Machine-learning estimates, not calculations

cubic GaAs, Ge_Ga-Ge_Ga pair; ML-estimated HSE; binding energy of the complex ((Ge_Ga-Ge_Ga)^{+2} formed from Ge_Ga^{+1} + Ge_Ga^{+1}, > 0 is attractive) -0.29 eV
HfO2 (Pca21), N on O's site next to interstitial Na; ML-predicted HSE; binding energy of the complex ((N_O-Na_i)^{+2} formed from N_O^{+1} + Na_i^{+1}, > 0 is attractive) 0 eV
zinc blende BAs, diffusion of interstitial Ge, q=+1; estimated r²SCAN; migration barrier 1.69 eV
alpha-Al2O3 (R-3c), Cl on O's site next to Li on Al's site; surrogate HSE (remark: shallow levels aren't counted); donor level (0/+1) below Ec 6.85 eV
monoclinic ZrO2 (P21/c), P on O's site next to Re on Zr's site; ML-HSE; binding energy of the complex ((P_O-Re_Zr)^{+7} formed from P_O^{+5} + Re_Zr^{+2}, > 0 is attractive) -1.22 eV
InGaZnO4 (P2/m, #10), V_Ga-Na_In pair, alloy with ordered site occupancy; ML-HSE; binding energy of the complex (neutral defects, > 0 is attractive) 1.38 eV
wurtzite AlN (P63mc, #186), Cr_i-S_N pair; estimated HSE (remark: shallow levels aren't counted); triple donor level (+2/+3) below Ec 4.31 eV
3C-SiC, diffusion of the In_C-V_C complex, q=+1; estimated HSE; migration barrier 7.13 eV